In place of calculations or measurements, all entries below give a machine-learned model's estimate of what the named method would yield. Some random noise has been added.

The short answer is that the surrogate r2SCAN+rVV10 impurity-modified work of separation for RuB2(110) (ruthenium diboride structure) covered first with Cl at a coverage of 0.86 ML and then with Cu(001) (remark: this method has passed no lab check, and failed one on pairs that react) is 2.44 J/m2.
For Cu(001) bonded to TaN(110) (rock salt structure) with B at a coverage of 1/3 ML in between (remark: this method has passed no lab check, and failed one on pairs that react), we find the surrogate r2SCAN+rVV10 work of separation after relaxation to be 4.0 J/m2.
The value we adopt for the surrogate r2SCAN relaxed film-substrate work of separation of Pt(001)/IrO2(110) (rutile structure) with B at an areal density of 5.0 nm^-2 between film and substrate (remark: not checked against measurements) is about 1.7 J/m².
For Pt(001) on rutile-type IrO2(110) with 8.0 atoms/nm² of N trapped beneath the film (remark: not checked against measurements), the interfacial work of separation at the surrogate r2SCAN level of theory is 0.74 J/m².
If you need the impurity-modified work of separation for an overlayer of Tl(0001) on W2C(111) (ζ-Fe2N structure) with 12.2 atoms/nm² of Cl at the buried interface (remark: not checked against measurements), surrogate r2SCAN gives 0.66 J/m2.
For the Rh(111)/X1 oxyorthosilicate-type La2SiO5(100) stack with H at a coverage of 0.82 ML between the layers (remark: not checked against measurements), the relaxed work of adhesion at the surrogate r2SCAN level of theory is about 0.69 J/m2.
Entry for the RuAl(110)/VC(001) (rock salt structure) interface after the addition of 0.42 ML of S (remark: not checked against measurements): surrogate r2SCAN relaxed work of separation (cost per unit area of detaching the film, with the impurity on the more favourable face) = 0.11 J/m².
For the work of adhesion (energy per area to part the interface into relaxed surfaces, leaving the impurity where the energy is lower) for a layer of Tl(0001) on a substrate of B-ended CuAl2-type W2B(001) with Cl at 0.92 monolayer coverage sandwiched between them (remark: not checked against measurements), the surrogate r2SCAN value is 0.09 J/m².
The surrogate r2SCAN result for the relaxed work of separation (impurity left on the energetically preferred surface) of Al(111) on β-silicon nitride-type Si3N4(10-10) with B at an areal density of 11.3 nm^-2 between them (remark: not checked against measurements) is 1.4 J/m².
Surrogate r2SCAN predicts the impurity-modified work of separation for NiAl(110) on rock salt-type ZrC(001) with S at a dose of 7.5e14 cm^-2 between them (remark: not checked against measurements) to be 0.26 J/m2.
